Surrogate-model predictions

With ML-estimated HSE06, we obtain for Y at a Hf site paired with a K interstitial in polar orthorhombic HfO2 (remark: shallow levels aren't counted) a transition level above valence band (+1/0) of 0.47 eV.
With ML-HSE06, we obtain for the nearest-neighbour pair of a single Ba atom replacing Al and a single Fe interstitial in wurtzite AlN [P63mc] (remark: shallow levels aren't counted) a ε(+1/0) − E_V of 2 eV.
Calculations on As on the N site paired with interstitial O in β-Si3N4 [P63/m] with estimated HSE06 (remark: shallow levels aren't counted) yield a +1/0 charge-state transition energy above the VBM of 1.04 eV.
With surrogate HSE06, we obtain for a single P atom replacing O in the first coordination shell of F at a site normally held by O in bixbyite Sc2O3 (remark: shallow levels aren't counted) a E(+4/+2) − E_VBM of 2.13 eV.
Calculations on a nearest-neighbor pair of a Ge atom occupying a Si site and Ge at a C site in 4H-SiC with surrogate HSE06 (remark: shallow levels aren't counted) yield a E(+1/0) − E_VBM of 0.37 eV.
Calculations on a complex of Cu occupying one Al site and Si substituting for Al at nearest-neighbour separation in α-Al2O3 with ML-HSE06 (remark: shallow levels aren't counted) yield a (+1/0) level measured from the valence band maximum of 1.12 eV.
Calculations on P on Si's site next to Te on O's site in α-quartz SiO2 with estimated HSE06 (remark: shallow levels aren't counted) yield a +2/+1 charge-state transition energy above the VBM of 0.46 eV.
Calculations on Hf on the Ga sublattice next to one As atom in place of a host N atom in wurtzite GaN with ML-estimated HSE06 (remark: shallow levels aren't counted) yield a +2/+1 level relative to the VBM of 0.04 eV.
Calculations on a complex of an extra, interstitial lithium atom and a Si_i interstitial in silicon with ML-estimated HSE06 (remark: shallow levels aren't counted) yield a thermodynamic 0/-1 level above the valence band of 0.88 eV.
Calculations on Li replacing a Zn atom paired with a Co interstitial in InGaZnO4 [P2/m] (an ordered alloy) with ML-HSE06 (remark: shallow levels aren't counted) yield a ε(+2/+1) − E_V of 0.67 eV.
Calculations on the nearest-neighbour configuration of Ag substituting for Hf and the F-on-O substitution in HfZrO4 [Pc] (an ordered alloy) with surrogate HSE06 (remark: shallow levels aren't counted) yield a thermodynamic -1/-2 level above the valence band of 1.57 eV.
Calculations on the Ti-on-B substitution with a single N vacancy as its nearest neighbour in c-BN with surrogate HSE06 (remark: shallow levels aren't counted) yield a ε(-1/-2) − E_V of 5.33 eV.
With surrogate HSE06, we obtain for Ca on W's site next to interstitial C in 2H-WSe2 (remark: shallow levels aren't counted) a location of ε(+1/0) above the valence band edge of 0.11 eV.
With ML-estimated HSE06, we obtain for substitutional In on the Zr site as a nearest neighbour of substitutional Ge on the Zr site in baddeleyite (ZrO2) (remark: shallow levels aren't counted) a transition level for +2/+1 relative to the VBM of 0.26 eV.
With estimated HSE06, we obtain for the As_Ti-F_O complex in rutile TiO2 (remark: shallow levels aren't counted) a 0/-1 thermodynamic level (from VBM) of 3.18 eV.
Calculations on the nearest-neighbour pair of substitutional Re on the Hf site and Mg substituting for Si in zircon-type HfSiO4 with ML-estimated HSE06 (remark: shallow levels aren't counted) yield a +1/0 level, VBM-referenced of 2.62 eV.
With estimated hybrid DFT (HSE06), we obtain for a germanium vacancy paired with interstitial vanadium in rutile germanium dioxide [P4₂/mnm] (remark: shallow levels aren't counted) a (+/0) level relative to the valence band maximum of 1.34 eV.
With ML-HSE06, we obtain for Lu on Mg's site next to interstitial Fe in B1 MgO (remark: shallow levels aren't counted) a location of ε(0/-1) above the valence band edge of 6.35 eV.
Calculations on Ca substituting for Sn and Zr on the Sn sublattice on neighbouring sites in cassiterite (SnO2) with surrogate HSE06 (remark: shallow levels aren't counted) yield a transition level above valence band (-1/-2) of 1.42 eV.
Calculations on a nearest-neighbor pair of Sr at a Sn site and C replacing an O atom in alpha-SnO with ML-estimated HSE06 (remark: shallow levels aren't counted) yield a +4/+1 thermodynamic level (from VBM) of 0.27 eV.
Calculations on the Re_La-Na_i complex in A-La2O3 with ML-HSE06 (remark: shallow levels aren't counted) yield a thermodynamic +3/+2 level above the valence band of 3.08 eV.
Calculations on substitutional Sc on the In site adjacent to the I_O substitutional defect in bixbyite In2O3 with ML-predicted HSE06 (remark: shallow levels aren't counted) yield a thermodynamic +3/+1 level above the valence band of 0.68 eV.
With surrogate HSE06, we obtain for Re on Zn's site next to Ta on Zn's site in wurtzite ZnO (remark: shallow levels aren't counted) a position of the +4/+3 level above the VBM of 1.27 eV.
With surrogate HSE06, we obtain for the Ta_Y substitutional defect as a nearest neighbour of Ni at a site normally held by Y in cubic Y2O3 [Ia-3] (remark: shallow levels aren't counted) a thermodynamic 0/-1 level above the valence band of 4.39 eV.
With ML-predicted HSE06, we obtain for a nearest-neighbor pair of a Cu atom at an interstitial site and Ti on the Mo site in bulk 2H-MoS2 (remark: shallow levels aren't counted) a 0/-1 thermodynamic level (from VBM) of 0.2 eV.
With ML-HSE06, we obtain for the Sc_Si-Ti_Si pair in zircon (ZrSiO4) (remark: shallow levels aren't counted) a -1/-2 ionization level above the VBM of 5.42 eV.